Within ML-DFT (r2SCAN), YEr2Mg5GaCu6 (space group P2/m) is found to have a hyperbolic bandwidth of 0.000 eV. Within ML-DFT (r2SCAN), monoclinic CaSc3Te2As2 (space group Cm, no. 8) is found to have a hyperbolic bandwidth of 0.195 eV. orthorhombic Y2Cu2Si3 (space group Cmcm, no. 63) was studied in ML-DFT (r2SCAN), where its hyperbolic bandwidth equals 0.000 eV. Within ML-DFT (r2SCAN), orthorhombic Zr4V2Si5 (space group Ibam, no. 72) is found to have a hyperbolic bandwidth of 0.000 eV. Within ML-DFT (r2SCAN), orthorhombic Co2NiGe4 (space group Amm2, no. 38) is found to have a hyperbolic bandwidth of 0.000 eV. Within ML-DFT (r2SCAN), rhombohedral Mg3TaRh4 (space group R-3m, no. 166) is found to have a hyperbolic bandwidth of 0.000 eV. Within ML-DFT (r2SCAN), tetragonal TaNb2Pb (space group P4/nmm, no. 129) is found to have a hyperbolic bandwidth of 0.000 eV. trigonal ZrCrSb2 (space group P-3m1, no. 164) was studied in ML-DFT (r2SCAN), where its hyperbolic bandwidth equals 0.000 eV.